Approximate values: calculated results with some random noise added.

We report the approximate DFT-r2SCAN work of separation W$_{sep}$ without relaxation for crystalline Hf3AlN4 on amorphous Al2O3 with 4.5 O/nm² between them (remark: a learned potential made the glass) as 5.4 J/m^2.
For the heterojunction formed by Si$_{0.75}$Ge$_{0.25}$ on (110)-oriented Si (remark: the alloy is an ordered stand-in), the approximate DFT-HSE06 valence band offset E$_{v}$(Si$_{0.75}$Ge$_{0.25}$) − E$_{v}$(Si) is about 0.16 eV.
Method: approximate DFT-HSE06; property: E$_{b}$ (neutral pair from neutral constituents, positive = bound); structure: Zn$_\text{Ga}$–F$_\text{O}$ in β-gallia; value: about 4.52 eV.
For N on O's site next to a vacancy of Al in rhombohedral LaAlO3 (R-3c), the (3-/4-) transition level above the valence band at the approximate DFT-r2SCAN level of theory is about 1.80 eV.
In approximate DFT-r2SCAN, the segregation energy from bulk Si$_{0.75}$Ge$_{0.25}$ associated with In in place of Ge or Si at the interface of Si0.75Ge0.25 on Si(110) (1.19×10¹⁴ per cm²) (remark: the alloy is an ordered stand-in) is 0.1 eV.
For the energy barrier for migration within the (0 0 1) plane for Si interstitial migration in hexagonal lanthanum(III) oxide (P-3m1, #164, net charge 0), the approximate DFT-r2SCAN value is 1.19 eV.
Estimated highest transition-state energy among solute hops for N migration by the vacancy mechanism in SiC (P63mc, 4H, on Si's site, paired with a vacancy of Si, charge -2, unpaired electrons: 1) (approximate DFT-HSE06): 4.83 eV.
According to approximate DFT-r2SCAN, the E$_{b}$ (C$_\text{O}^{2+}$ + S$_\text{O}^{0}$ -> (C$_\text{O}$–S$_\text{O}$)$^{2+}$, positive = bound) for C on O's site next to S on O's site in β-Ga2O3 (C2/m) (remark: the host may rearrange around C_O(+2)) equals about 0.39 eV.
For Ge on Zr's site next to N on O's site in monoclinic ZrO2 (P21/c), the ΔE relative to the closest pair (lowest found, q = -1, d = 4.94 Å) at the approximate DFT-r2SCAN level of theory is 0.3 eV.
The approximate DFT-r2SCAN number for the ΔE relative to the closest pair (lowest found, q = +2, d = 3.35 Å) of V$_\text{O}$–Si$_\text{Ge}$ in rutile germanium oxide (P4$_{2}$/mnm, #136) is 0.09 eV.
For Na interstitial migration in zinc-blende gallium(III) antimonide (F-43m, #216, singly positive), we find the approximate DFT-HSE06 3D migration barrier to be about 0.9 eV.
With the approximate DFT-r2SCAN functional, the metastable acceptor ionization energy (0/-) for Sr$_\text{Hf}$–Sr$_\text{Hf}$ in monoclinic ordered Hf$_{0.5}$Zr$_{0.5}$O$_{2}$ (Pc, #7, alloy with ordered site occupancy) (remark: the host may rearrange around Sr_Hf–Sr_Hf(0)) works out to about 0.9 eV.
If you need the metastable (2-/3-) triple acceptor level above the valence band for Si$_\text{B}$–B$_\text{N}$ in h-boron nitride (remark: B_N–Si_B(-3) may not be converged), approximate DFT-HSE06 gives about 5.68 eV.
